A machine-learned model estimated all of the following values to approximate the stated functional; they are not calculations or measurements. Some random noise has been added.

Evaluating the defect binding energy (pair and separate parts all uncharged, positive means bound) for the nearest-neighbour configuration of the O_S substitutional defect and an added Cu atom on top of the layer in ML WS2 with surrogate HSE06 hybrid DFT gives 0.4 eV.
The segregation energy (dopant energy at the best interface site minus that inside the semiconductor) for Te occupying one Si site at the interface that Si (001) forms with ZrCr2 (remark: an idealized interface), according to surrogate r2SCAN meta-GGA, is about -1.95 eV.
Our surrogate r2SCAN meta-GGA estimate of the best-site segregation energy for one B atom in place of a host Si atom at the junction of YZn and Si (001) (remark: an idealized interface) is -0.92 eV.
At the surrogate HSE06 hybrid DFT level, the binding energy (positive if they attract) (between neutral defects) for interstitial Ta next to interstitial Ti in diamond cubic Si (Fd-3m) is about 0.75 eV.
Surrogate r2SCAN meta-GGA | the ScNi2Ga (relaxed from COD 1523490)/Si (111) heterointerface hosting the O interstitial (remark: an idealized interface) | interface segregation energy | -0.68 eV
Checked the surrogate r2SCAN meta-GGA segregation energy per dopant atom for substitutional Bi at the interface of W on Ge (001) (remark: an idealized interface) and got -1.36 eV.
Modelling a nearest-neighbor P_{O}–Si_{O} pair in cuprite cuprous oxide with surrogate HSE06 hybrid DFT, one finds that the E_b (neutral pair from neutral constituents, isolated defects minus complex) is about -0.60 eV.
The value we adopt for the surrogate r2SCAN meta-GGA interfacial work of separation of La-terminated La2SiO5 (010) covered first with 4.0e14 B atoms per square centimetre and then with In (101) (remark: not checked against measurements) is 0.2 J m-2.
Note that the surrogate r2SCAN meta-GGA interfacial segregation energy (energy at the preferred interface site, taking the semiconductor interior as zero) for an interface between RuO2 and Si (001) containing a single N interstitial (remark: an idealized interface) is -3.3 eV.
Evaluating the impurity-modified work of separation for TiN (110) coated with Au (111), with B impurities at 1.1e15 cm⁻² at the boundary (remark: not checked against measurements) with surrogate r2SCAN meta-GGA gives 1.8 J m-2.
At the surrogate HSE06 hybrid DFT level, the complex binding energy (neutral defects, > 0 is attractive) for a substitutional tellurium impurity complexed with a substitutional iron impurity in Si is 2.38 eV.
Surrogate HSE06 hybrid DFT predicts the total binding energy (fully separated minus clustered, neutral charge states throughout) for a single As2GaV defect in diamond cubic Si (Fd-3m) to be about 4.83 eV.
Within the surrogate HSE06 hybrid DFT approximation, the capture energy (drop in energy on adding one neutral interstitial to the neutral cluster) for a dopant-vacancy complex of composition Zn2V in diamond-cubic Ge (Fd-3m) with interstitial W attached takes the value 2.53 eV.
Note on the nearest-neighbour pair of the Ru_W substitutional defect and Ti at a site normally held by W in ML WSe2: defect-pair binding energy (all species neutral, positive for attraction) with surrogate HSE06 hybrid DFT is 1.5 eV.
Surrogate HSE06 hybrid DFT predicts the binding energy E$_{b}$ (positive if bound) for neutral defects for the nickel-platinum pair (Ni$_{\mathrm{Ge}}$–Pt$_{\mathrm{i}}$) in α-Ge to be 1.68 eV.
Question: For Cl_Si-Ni_Si in diamond cubic elemental silicon (#227), what is the association energy for neutral defects (positive = bound) in surrogate HSE06 hybrid DFT? Answer: 1.6 eV.
With the surrogate r2SCAN meta-GGA functional, the segregation energy (negative when the best interface site is more stable than a site inside the semiconductor) for P on a host lattice site located at the Si (001)/Zr3In boundary (remark: an idealized interface) works out to -1.3 eV.
